Estimates for ideal, clean interfaces

According to ML-predicted r2SCAN+rVV10, Fm-3m Au(111) on Pnma NiGe(001) has a work of separation of 2.1 J/m². According to ML-predicted r2SCAN+rVV10, the Hf₃Si₂(100)/cubic TaN(100) interface has a work of separation of 3.1 J/m². At the ML-predicted r2SCAN+rVV10 level, the CaMg₂As₂(101̄1)/CaCl₂(110) interface shows a work of separation of 0.3 J/m². According to ML-predicted r2SCAN+rVV10, Fm-3m Cu(100) on P42/nmc Zn3P2(001) (remark: this method failed a lab check: work of separation) has a work of separation of 1.7 J/m². At the ML-predicted r2SCAN+rVV10 level, the SrS(100)/BaO₂(001) interface shows a work of separation of 0.4 J/m². At the ML-predicted r2SCAN+rVV10 level, the Ti₅Al₂C₃(0001)/GdVO₄(110) interface (remark: this method failed a lab check: work of separation) shows a work of separation of 2.8 J/m². According to ML-predicted r2SCAN+rVV10, the BaAg₅(101̄0)/RbHoS₂(101̄4) interface (remark: this method failed a lab check: work of separation) has a work of separation of 0.9 J/m². At the ML-predicted r2SCAN+rVV10 level, the LuMg(100)/cubic C(100) interface (remark: this method failed a lab check: work of separation) shows a work of separation of 5.3 J/m². At the ML-predicted r2SCAN+rVV10 level, the Ag₂GeS₃(010)/GaSe(0001) [P6₃/mmc] interface shows a work of separation of 0.3 J/m². At the ML-predicted r2SCAN+rVV10 level, the Ag₃Sn(021)/TiRe(110) interface shows a work of separation of 3.2 J/m². At the ML-predicted r2SCAN+rVV10 level, the AlPO₄(101̄2)–Ce(001) interface (remark: this method failed a lab check: a work of adhesion's change between two substrates) shows a work of separation of 1.6 J/m². At the ML-predicted r2SCAN+rVV10 level, the Pd₄Se(100)/Bi₂GeO₅(110) interface (remark: this method failed a lab check: work of separation) shows a work of separation of 1.5 J/m². According to ML-predicted r2SCAN+rVV10, the VNi₃(001)/BaSiF₆(112̄0) interface (remark: this method failed a lab check: work of separation) has a work of separation of 0.6 J/m². According to ML-predicted r2SCAN+rVV10, the Co₂MnSi(111)/TiO₂(101) [I4₁/amd] interface (remark: this method failed a lab check: work of separation) has a work of separation of 1.7 J/m². At the ML-predicted r2SCAN+rVV10 level, the Sn(110)/NiSi(011) interface shows a work of separation of 1.8 J/m². According to ML-predicted r2SCAN+rVV10, Pm-3m YbPd(111) on Pm-3m CuAu3(100) has a work of separation of 3 J/m². According to ML-predicted r2SCAN+rVV10, Pm-3m HoRh(111) on R-3m BaNiF6(11-20) (remark: this method failed a lab check: work of separation) has a work of separation of 4.7 J/m². At the ML-predicted r2SCAN+rVV10 level, the monoclinic MoO₂(101̄)/WS₂(0001) interface (remark: this method failed a lab check: work of separation) shows a work of separation of 0.2 J/m². At the ML-predicted r2SCAN+rVV10 level, the AlB₂(101̄2)/InGaSb₂(112) [zincblende (110)] interface (remark: this method failed a lab check: work of separation) shows a work of separation of 1.3 J/m². According to ML-predicted r2SCAN+rVV10, the Pd₇Se₂(001)/ZrPtGe(100) interface has a work of separation of 4.3 J/m². At the ML-predicted r2SCAN+rVV10 level, Cmc21 Sr2Nb2O7(010) on Pnma Nd2S3(101) shows a work of separation of 0.8 J/m². At the ML-predicted r2SCAN+rVV10 level, the ScPt(110)/YB₆(110) interface shows a work of separation of 3.1 J/m². At the ML-predicted r2SCAN+rVV10 level, Im-3m Ta(110) on I41/amd HfSiO4(110) (remark: this method failed a lab check: work of separation) shows a work of separation of 1.9 J/m². According to ML-predicted r2SCAN+rVV10, Im-3m Na(100) on P-3m1 PdTe2(0001) has a work of separation of 1.2 J/m².